Machine-learning estimates, not calculations

| formula | theory | remark | work of separation [J m⁻²] |
|---|---|---|---|
| Zr(0001) on LiNbO3(11−20) (lithium niobate structure) | ML-predicted r2SCAN+rVV10 | this method failed a lab check: a work of adhesion's change between two substrates | 2.9 |
| ScSe(100)/Sr$_3$As$_4$(010) stack | ML-predicted r2SCAN+rVV10 | this method failed a lab check: work of separation | 0.6 |
| YNi$_2$(100)/InTe(100) stack | ML-predicted r2SCAN+rVV10 | - | 2.1 |
| Im-3m Li(110) on C2/m TaAs2(20-1) | ML-predicted r2SCAN+rVV10 | - | 2.3 |
| LaBi(100)/WB$_2$(0001) stack | ML-predicted r2SCAN+rVV10 | - | 2.3 |
| P6/mmm YCo5(10-10) on Pm-3m ErMg(100) | ML-predicted r2SCAN+rVV10 | - | 3.8 |
| Co$_2$MnSi(110)/Sr$_2$Nb$_2$O$_7$(010) stack | ML-predicted r2SCAN+rVV10 | this method failed a lab check: work of separation | 1 |
| Pb(111) on an Y-terminated YB$_2$(11−21) (aluminium diboride structure) substrate | ML-predicted r2SCAN+rVV10 | this method has passed no lab check, and failed one on pairs that react | 1.5 |
| Pm-3n Nb3Te(111) on P21/c LaVO4(001) | ML-predicted r2SCAN+rVV10 | this method failed a lab check: work of separation | 1.9 |
| Y$_3$Ge$_5$(001)/cubic TaN(100) stack | ML-predicted r2SCAN+rVV10 | - | 1.7 |
| Be(0001) on Hf-ended SrHfO3(101) (orthorhombic perovskite structure) | ML-predicted r2SCAN+rVV10 | this method failed a lab check: a work of adhesion's change between two substrates | 1.3 |
| LiOH(001)/BeTe(110) stack | ML-predicted r2SCAN+rVV10 | - | 0.2 |